Surrogate-model predictions

## cubic Ta(110)/rhombohedral Ni3C(11-23) interface
ML-estimated r2SCAN+rVV10 results
work of interfacial separation: 5.4 J m⁻²

## Fm-3m YH2(111) on R-3m Bi3Se4(0001)
ML-estimated r2SCAN+rVV10 results
work of interfacial separation: 1.9 J m⁻²

## P63/mmc Ti3SiC2(10-12) on Fm-3m Pt(100)
ML-estimated r2SCAN+rVV10 results
work of interfacial separation: 4.8 J m⁻²

## orthorhombic KAuO2(010)/tetragonal CaHBr(001) interface
ML-estimated r2SCAN+rVV10 results
work of interfacial separation: 0.1 J m⁻²

## I4/mmm Mn2Au(001) on P6222 TaGe2(0001)
ML-estimated r2SCAN+rVV10 results
work of interfacial separation: 3.1 J m⁻²

## tetragonal RuO2(110)/rhombohedral BaGeF6(01-12) interface
ML-estimated r2SCAN+rVV10 results
remark: this method failed a lab check: work of separation
work of interfacial separation: 0.5 J m⁻²

## trigonal TiSe2(0001)/orthorhombic Ag3Sn(001) interface
ML-estimated r2SCAN+rVV10 results
work of interfacial separation: 0.7 J m⁻²

## hexagonal Ti3AlC2(0001)/tetragonal NbAs(103) interface
ML-estimated r2SCAN+rVV10 results
work of interfacial separation: 3.7 J m⁻²

## cubic TbMg(100)/cubic Mo3Ga(100) interface
ML-estimated r2SCAN+rVV10 results
work of interfacial separation: 3.2 J m⁻²

## hexagonal La(0001)/tetragonal MoSi2(110) interface
ML-estimated r2SCAN+rVV10 results
work of interfacial separation: 2.8 J m⁻²

## cubic LaMg3(111)/cubic Ag(111) interface
ML-estimated r2SCAN+rVV10 results
work of interfacial separation: 1.9 J m⁻²

## Bi(0001)/CaMoO4(112) (scheelite structure) interface
ML-estimated r2SCAN+rVV10 results
remark: this method failed a lab check: a work of adhesion's change between two substrates
work of separation (WoS): 0.3 J m⁻²

## I4/mmm HfH2(112) on P63/mmc Zr2InN(10-10)
ML-estimated r2SCAN+rVV10 results
work of interfacial separation: 1.4 J m⁻²

## tetragonal Ni2B(101)/monoclinic Bi2In4S9(100) interface
ML-estimated r2SCAN+rVV10 results
remark: this method failed a lab check: work of separation
work of interfacial separation: 1.3 J m⁻²

## TiO2(100) (P42/mnm)/tetragonal SrS2(001) interface
ML-estimated r2SCAN+rVV10 results
work of interfacial separation: 0.9 J m⁻²

## cubic NdB6(111)/trigonal NiTe2(0001) interface
ML-estimated r2SCAN+rVV10 results
work of interfacial separation: 0.7 J m⁻²

## Fm-3m Pb(100) on I41/a CaWO4(001)
ML-estimated r2SCAN+rVV10 results
remark: this method failed a lab check: work of separation
work of interfacial separation: 0.3 J m⁻²

## orthorhombic CaCl2(110)/hexagonal SrAgP(10-10) interface
ML-estimated r2SCAN+rVV10 results
work of interfacial separation: 0.5 J m⁻²

## cubic Nb3Te(111)/trigonal Ti2O(0001) interface
ML-estimated r2SCAN+rVV10 results
work of interfacial separation: 4.1 J m⁻²

## trigonal AlPO4(0001)/orthorhombic PdF4(100) interface
ML-estimated r2SCAN+rVV10 results
work of interfacial separation: 1.2 J m⁻²

## cubic Al(111)/cubic K2SnCl6(110) interface
ML-estimated r2SCAN+rVV10 results
remark: this method failed a lab check: work of separation
work of interfacial separation: 0.6 J m⁻²

## hexagonal Lu(0001)/cubic YAg(100) interface
ML-estimated r2SCAN+rVV10 results
work of interfacial separation: 2.5 J m⁻²

## cubic Bi2Ir2O7(111)/rhombohedral CsICl2(01-12) interface
ML-estimated r2SCAN+rVV10 results
remark: this method failed a lab check: work of separation
work of interfacial separation: 1 J m⁻²

## Ti(0001) on Ta2Si(112) (CuAl2 structure)
ML-estimated r2SCAN+rVV10 results
remark: this method has passed no lab check, and failed one on pairs that react
work of separation (WoS): 4.7 J m⁻²

## orthorhombic Bi2SiO5(110)/tetragonal CdZnTe2(100) [zincblende (110)] interface
ML-estimated r2SCAN+rVV10 results
work of interfacial separation: 0.4 J m⁻²

## cubic ScSb(100)/hexagonal V2AlC(0001) interface
ML-estimated r2SCAN+rVV10 results
work of interfacial separation: 3 J m⁻²

## hexagonal AlTi4N3(0001)/orthorhombic SrSn(001) interface
ML-estimated r2SCAN+rVV10 results
work of interfacial separation: 2.1 J m⁻²

## hexagonal Ti5Si3(10-11)/orthorhombic ScGe(010) interface
ML-estimated r2SCAN+rVV10 results
work of interfacial separation: 2.7 J m⁻²

## Immm V3B4(001) on 6H SiC(10-10)
ML-estimated r2SCAN+rVV10 results
remark: this method failed a lab check: work of separation
work of interfacial separation: 5 J m⁻²

## tetragonal Ba3In2O6(001)/cubic AlSb(110) interface
ML-estimated r2SCAN+rVV10 results
work of interfacial separation: 1 J m⁻²

## Ni(001)/ZrSi(111) (FeB structure) interface
ML-estimated r2SCAN+rVV10 results
remark: this method has passed no lab check, and failed one on pairs that react
work of separation (WoS): 4.1 J m⁻²

## tetragonal W5Si3(101)/tetragonal Hf3Ge2(110) interface
ML-estimated r2SCAN+rVV10 results
work of interfacial separation: 4.4 J m⁻²